Estimated by a model fitted to DFT

{"formula": "Cmcm LaRh(010) on Fm-3m Ca(111)", "xc": "estimated r2SCAN+rVV10", "ideal work of separation [J/m²]": 1.12}
{"formula": "hexagonal AlN(10-10)/tetragonal Rb2CaH4(001)", "xc": "estimated r2SCAN+rVV10", "ideal work of separation [J/m²]": 0.62}
{"formula": "rhombohedral TlBiS2(10-11)/rhombohedral Ca2PI(0001)", "xc": "estimated r2SCAN+rVV10", "ideal work of separation [J/m²]": 0.32}
{"formula": "film of Au(111) on anti-CdI2-structured Nb2C(01−11)", "xc": "estimated r2SCAN+rVV10", "remark": "this method has passed no lab check, and failed one on pairs that react", "ideal work of separation [J/m²]": 3}
{"formula": "hexagonal Cd(10-10)/orthorhombic ZnAs(010)", "xc": "estimated r2SCAN+rVV10", "remark": "this method failed a lab check: work of separation", "ideal work of separation [J/m²]": 1.03}
{"formula": "cubic BaNbO3(100)/monoclinic TaSb2(20-1)", "xc": "estimated r2SCAN+rVV10", "ideal work of separation [J/m²]": 1.33}
{"formula": "cubic Ir(110)/orthorhombic YCuS2(001)", "xc": "estimated r2SCAN+rVV10", "remark": "this method failed a lab check: work of separation", "ideal work of separation [J/m²]": 1.63}
{"formula": "hexagonal Ti3Se4(10-10)/cubic KZnF3(110)", "xc": "estimated r2SCAN+rVV10", "remark": "this method failed a lab check: work of separation", "ideal work of separation [J/m²]": 1.07}
{"formula": "cubic Cu3Au(100)/hexagonal InN(11-20)", "xc": "estimated r2SCAN+rVV10", "remark": "this method failed a lab check: work of separation", "ideal work of separation [J/m²]": 2.24}
{"formula": "cubic YbHg(110)/cubic CoGa(110)", "xc": "estimated r2SCAN+rVV10", "ideal work of separation [J/m²]": 2.24}
{"formula": "cubic Pt(110)/hexagonal ZnO(11-20)", "xc": "estimated r2SCAN+rVV10", "remark": "this method failed a lab check: work of separation", "ideal work of separation [J/m²]": 1.87}
{"formula": "orthorhombic Nb2B3(010)/hexagonal AlN(11-20)", "xc": "estimated r2SCAN+rVV10", "remark": "this method failed a lab check: work of separation", "ideal work of separation [J/m²]": 2.45}
{"formula": "hexagonal Tm(10-11)/cubic Al(100)", "xc": "estimated r2SCAN+rVV10", "ideal work of separation [J/m²]": 2.67}
{"formula": "cubic MgAg(100)/cubic FeRh(100)", "xc": "estimated r2SCAN+rVV10", "ideal work of separation [J/m²]": 2.9}
{"formula": "cubic Ni3Ge(111)/cubic YbPd(111)", "xc": "estimated r2SCAN+rVV10", "ideal work of separation [J/m²]": 3.05}
{"formula": "cubic PaN(111)/cubic Fe3O4(100)", "xc": "estimated r2SCAN+rVV10", "ideal work of separation [J/m²]": 3.55}